Crystal, Space group, System, Functional, E_f [eV]
CdMg2Se4Zn, "I-42m, No. 121", "neutral V_Se, Se-rich", ML-HSE06, 3.62
pyrochlore Gd2Hf2O7, -, "neutral V_Hf, Hf-rich", ML-r²SCAN, 15.61
Gd4O11Sc4, "Pm, No. 6", "neutral V_O, O-rich", ML-r²SCAN, 6.66
Rb2S6Sc2U, "C2/m, No. 12", "neutral V_S, S-rich", ML-r²SCAN+rVV10, 4.34
Gd3Pd5, "Cmcm, No. 63", "neutral V_Pd, Pd-rich", ML-r²SCAN, 1.43
AgTe3Tl, "C2/c, No. 15", "neutral V_Te, Te-rich", ML-r²SCAN, 0.65
Al4N4O2Ti, "P3, No. 143", "neutral V_N, N-rich", ML-r²SCAN, 4.95
O7P2Sn, "P21, No. 4", "neutral V_O, O-rich", ML-r²SCAN, 4.21
Ac2AlN3, Cmc21, "neutral N vacancy, N-rich", ML-r²SCAN, 3.28
Cu7FeO32V8, "Cm, No. 8", "neutral Vac_O, O-rich", ML-r²SCAN+U, 0.13
Ge3NbZr2, "P-3m1, No. 164", "neutral V_Ge, Ge-rich", ML-r²SCAN, 1.46
Fe3Sn, "Pm-3m, No. 221", "neutral V_Sn, Sn-rich", ML-r²SCAN, 2.05
Fe2MgPd2, "I4/mmm, No. 139", "neutral V_Fe, Fe-rich", ML-r²SCAN, 1.00
VP6O12, R-3, "neutral V vacancy, V-rich", ML-r²SCAN, 3.05
CoN2Tc, "Pca21, No. 29", "neutral V_N, N-rich", ML-r²SCAN, 1.34
Rb3VS4, Pnma, "neutral S vacancy, S-rich", ML-r²SCAN+rVV10, 3.20